At the ML-DFT (r2SCAN) level, Mg$_2$In in P6$_3$/mmc, hexagonal shows a zero-point energy of 27 meV per atom.
According to ML-HSE06+D3, Cs2LiCaBr5 in Cmc21 has a calculated density of 3.9 g/cm3.
At the ML-DFT (r2SCAN) level, Ca(BH4)2 in P-4n2 shows an electron effective mass m$_n$* (density of states) of 1.6 m_0.
At the ML-r2SCAN+rVV10 level, Sn(100) on top of Pd-terminated PdCoO$_2$(0001) (remark: this method failed a lab check) shows a contact angle θ of 0 degrees.
According to ML-r2SCAN+rVV10, As$_2$CrS$_4$ in P-1, triclinic has a highest magnetic moment on any atom of 2.9 μ_B.
At the ML-r2SCAN+U shifted to the HSE06 gap level, Co3ScHP2O8 in P-1 shows a direct absorption edge (α = 1 μm⁻¹) of 4.0 eV.
At the ML-r2SCAN and HSE06 level, KInSe$_2$ in R-3m, rhombohedral shows an ω$_{LO}$,max of 212 1/cm.
At the ML-DFT (r2SCAN) level, aluminum titanate in P-4m2, tetragonal (temperature: 300 K) shows a lattice thermal conductivity κ$_L$ for 100 nm grains of 9 W m-1 K-1.
At the ML-DFT (r2SCAN) level, ScBe$_3$B$_2$W$_5$ in P1, triclinic shows a longitudinal wave velocity of 5.8 km/s.
At the ML-DFT (r2SCAN) level, PdCu$_2$Au$_2$ in Cmc2$_1$, orthorhombic shows a DOS at E$_F$ of 0.29 per eV per atom.
According to ML-r2SCAN+rVV10 shifted to the HSE06 gap, N$_{14}$H$_{12}$F$_2$MgO$_6$ in P2$_1$/c, monoclinic has a birefringence value (Δn) at λ = 589 nm of 0.3.
At the ML-DFT (r2SCAN) level, Rb$_2$PtSe$_2$ in Cmc2$_1$, orthorhombic shows an ω$_{LO}$,max of 224 1/cm.
At the ML-r2SCAN+rVV10 level, cubic Ge(100)/monoclinic GdNbO$_4$(010) shows an interface dipole potential step ΔV of 0.7 eV.
According to ML-r2SCAN+U, BaMn2O4 in I41/amd (at 300 K) has a lattice thermal conductivity κ$_L$ for 100 nm grains of 5 W m-1 K-1.
At the ML-r2SCAN+rVV10 level, GeAl2S4 in R-3m shows a phonon free energy at 1000 K of -317 meV per atom.
At the ML-r2SCAN+rVV10 level, Cu2OsF8 in P-1 shows a minimum lattice thermal conductivity κ$_{min}$ of 0.75 W m-1 K-1.
According to ML-r2SCAN+rVV10, LaSnP3F22 in P63/mmc has a mass-specific isochoric heat capacity at 298 K of 0.67 J g⁻¹ K⁻¹.
According to ML-DFT (r2SCAN), OsIrAl$_3$ in I4mm, tetragonal has a predicted band gap including spin-orbit coupling of 0.0 eV.
According to ML-DFT (r2SCAN), Zn$_2$CuSnRhS$_6$ in R-3m, rhombohedral (temperature: 300 K) has a thermal diffusivity α (lattice only) of 3.2 mm²/s.
According to ML-DFT (r2SCAN), AcGePrO$_5$ in P3$_1$21, trigonal has a gap to the next-higher conduction band of 1.1 eV.
At the ML-r2SCAN+rVV10 and r2SCAN level, Cs$_3$Rb$_3$Y$_2$Tm$_4$S$_{12}$ in P-6m2, hexagonal shows a maximum energy harvesting figure of merit of 0.1 GPa.
According to ML-DFT (r2SCAN), Rb$_2$SrTa$_4$Ge$_2$O$_{14}$ in C2/m, monoclinic has a hole density-of-states effective mass of 4 m_0.
At the ML-DFT (r2SCAN) level, BaAlGeH in P3m1, trigonal shows a binding energy per atom relative to free atoms (SOC included) of 3.6 eV/atom.
At the ML-DFT (r2SCAN) level, LaRh$_2$Zn$_2$ in Cmmm, orthorhombic shows a density of states at the Fermi level of 0.40 per eV per atom.
According to ML-DFT (r2SCAN), MgAg$_2$Ga in Fm-3m, cubic has a mean imaginary dielectric constant ε₂ due to interband transitions at wavelengths of 800 to 2500 nm of 10.
At the ML-DFT (r2SCAN) level, Na$_8$SiC$_7$N$_{40}$O$_{16}$ in I-4m2, tetragonal shows a conduction-band Fröhlich electron–phonon coupling constant of 9.
At the ML-DFT (r2SCAN) level, IrSnO in P2$_1$/c, monoclinic (temperature: 300 K) shows a median group speed of heat-conducting phonon modes of 2.3 km/s.
At the ML-DFT (r2SCAN) level, Nb2NiRuSn2 in I-42d shows an E$_g$ (r2SCAN, no SOC) of 0.4 eV.
According to ML-hybrid DFT (HSE06), Ca$_5$HfTiInN$_7$ in P2/m, monoclinic has a predicted E$_g$^dir (with SOC) of 1.8 eV.
At the ML-DFT (r2SCAN) level, titanium dicarbide in I4$_1$/amd, tetragonal shows an optical absorption per unit volume of a small spherical particle in water between 700 and 1350 nm of 5.8 μm²/μm³.
According to ML-DFT (r2SCAN), CaIrGeSi in Cmcm, orthorhombic has a reflectance dip wavelength of 467 nm.
According to ML-r2SCAN shifted to the HSE06 gap, kalistrontite (potassium strontium sulfate) has a direct absorption edge (α = 1 μm⁻¹) of 8.7 eV.